Surrogate-model predictions

compound; space group; case; method; remark; result
zinc-blende ZnSe; -; diffusion of interstitial Al, charge state 0; ML-HSE06; -; migration barrier 1 eV
rhombohedral lanthanum aluminium oxide; -; diffusion of interstitial H, charge state -1; ML-estimated HSE06; -; migration barrier 0.98 eV
zinc-blende GaAs; F-43m; Ba on Ga's site next to Te on As's site; estimated HSE06; -; association energy (positive means attraction) for E_F at midgap 0.45 eV
α-aluminum(III) oxide; -; Cu_i-As_O complex; ML-HSE06; shallow levels aren't counted; (6+/5+) thermodynamic transition level above the valence band edge 0.16 eV
zinc-blende Si0.5Ge0.5; -; Cu_i-C_Ge complex, ordered alloy structure; surrogate HSE06; -; association energy (positive means attraction) for (C_Ge-Cu_i)[-] from C_Ge[0] + Cu_i[-] 0.58 eV
wurtzite AlN; P63mc; Fe on Al's site next to interstitial O; estimated HSE06; -; association energy (positive means attraction) for (Fe_Al-O_i)[3-] from Fe_Al[-] + O_i[2-] -0.59 eV
cubic diamond (carbon); -; Se_C-N_C complex; ML-estimated HSE06; shallow levels aren't counted; (+/0) thermodynamic transition level above the valence band edge 4.16 eV
cuprite (red copper oxide); -; V_O-Y_Cu complex; ML-HSE06; -; association energy (positive means attraction) for (Y_Cu-V_O)[0] from Y_Cu[0] + V_O[0] 0.37 eV
orthorhombic yttrium(III) fluoride; -; diffusion of interstitial Pt, charge state +2; estimated r²SCAN; -; migration barrier 1.86 eV
hafnium(IV) oxide; Pca21, orthorhombic; W_Hf-S_O complex; ML-HSE06; shallow levels aren't counted; (0/-) thermodynamic transition level above the valence band edge 4.61 eV
beta-gallium sesquioxide; -; Cd_Ga-Be_Ga complex; ML-predicted HSE06; -; association energy (positive means attraction) for Fermi level at the host's own trapped hole's level 0.55 eV
tetragonal strontium titanium trioxide; -; diffusion of interstitial Ni, charge state 0; ML-estimated HSE06; -; migration barrier 1.2 eV